{"compound": "LuMo(PO4)3", "space_group": "R-3", "system": "single O ↔ Lu site swap, charge: 0", "method": "ML-r²SCAN", "formation energy of a pair of neighbouring anti-site defects [eV]": 7.93}
{"compound": "Er-Fe-Al compound ErFe2Al", "space_group": "Pmma", "system": "single Fe ↔ Er site swap, charge: 0", "method": "ML-r²SCAN", "formation energy of a pair of neighbouring anti-site defects [eV]": 2.70}
{"compound": "CuHg2AlS4", "space_group": "I-4", "system": "Cu and Hg on each other's sites, charge: 0", "method": "ML-r²SCAN", "formation energy of a pair of neighbouring anti-site defects [eV]": 0.27}
{"compound": "Ag2ZnNiO4 (silver zinc nickel oxide)", "space_group": "C2/c", "system": "single Zn ↔ O site swap, charge: 0", "method": "ML-r²SCAN", "formation energy of a pair of neighbouring anti-site defects [eV]": 6.17}
{"compound": "AgSi2 (silver silicide)", "space_group": "Fm-3m", "system": "single Ag ↔ Si site swap, charge: 0", "method": "ML-r²SCAN", "formation energy of a pair of neighbouring anti-site defects [eV]": 0.60}
{"compound": "Sr3Ca2Si2N6", "space_group": "C2/c", "system": "Sr and Ca on each other's sites, charge: 0", "method": "ML-r²SCAN", "formation energy of a pair of neighbouring anti-site defects [eV]": 0.49}
{"compound": "CuIrS2 (copper iridium sulfide)", "space_group": "P2_1/m", "system": "single Ir ↔ Cu site swap, charge: 0", "method": "ML-r²SCAN", "formation energy of a pair of neighbouring anti-site defects [eV]": 2.63}
{"compound": "Ba-Pt-Ga compound Ba8PtGa2", "space_group": "C2/m", "system": "single Pt ↔ Ga site swap, charge: 0", "method": "ML-r²SCAN", "formation energy of a pair of neighbouring anti-site defects [eV]": 0.34}